{"compound": "Sn3NiZnScY5", "space_group": "P4/mmm, tetragonal", "method": "ML-r2SCAN", "A^U": 0.5}
{"compound": "C9H14O4S", "space_group": "P-1, triclinic", "method": "ML-r²SCAN+rVV10", "modulus of hydrostatic compression [GPa]": 12}